# Values estimated by a neural network for known or invented materials (not simulated directly)

trigonal TiScB4 in P31m by ML-r²SCAN => bulk modulus 225 GPa
orthorhombic Hf2C in Pnma by ML-r²SCAN => bulk modulus 156 GPa
Zr3AsTe3 in P21/m by ML-r²SCAN => bulk modulus 58 GPa
tetragonal VRe5 in P4/mmm by ML-LDA => bulk modulus 366 GPa
Zr4TiN5 in C2/m by ML-r²SCAN => bulk modulus 265 GPa
C2H7O2N3 in P-1 by ML-r2SCAN+rVV10 => bulk modulus 20 GPa
triclinic In6PtRhBa2 in P-1 by ML-r²SCAN => bulk modulus 55 GPa
monoclinic CuGeB3SbTe2 in P2_1/m by ML-r²SCAN => bulk modulus 56 GPa
monoclinic Rb3InSi5O14H2 in Cc by ML-r²SCAN => bulk modulus 50 GPa
orthorhombic SrHCl3 in Cmcm by ML-r²SCAN => bulk modulus 24 GPa
orthorhombic PdCa in Pnma by ML-r²SCAN => bulk modulus 54 GPa
orthorhombic PdRa2O3 in Immm by ML-r²SCAN => bulk modulus 89 GPa
rhombohedral In4Co5As2 in R-3m by ML-r²SCAN => bulk modulus 97 GPa
tetragonal RhIrAg10Mg12 in P4/nmm by ML-r²SCAN => bulk modulus 78 GPa
orthorhombic Ir2TaGe2 in Pnnm by ML-r²SCAN => bulk modulus 221 GPa
Ni2SbTe3 in C2/m by ML-r²SCAN => bulk modulus 46 GPa
In3SiO6 in Ia-3 by ML-r²SCAN => bulk modulus 162 GPa
triclinic Pt4Mn2Sc3 in P-1 by ML-r²SCAN => bulk modulus 142 GPa
rhombohedral Y8CTe4S3 in R-3m by ML-r²SCAN => bulk modulus 78 GPa
Ge2Ti6C7 in C2/m by ML-r²SCAN => bulk modulus 216 GPa
monoclinic Ac3CsSbAsTe2 in P2/m by ML-r2SCAN+rVV10 => bulk modulus 38 GPa
tetragonal Co6Fe9Mn3Si6Ge in I4/mmm by ML-r²SCAN => bulk modulus 209 GPa
rhombohedral Fe2IrP3O12 in R-3c by ML-r2SCAN+U => bulk modulus 152 GPa
PdS10N2H10I2 in C2/m by ML-r2SCAN+rVV10 => bulk modulus 14 GPa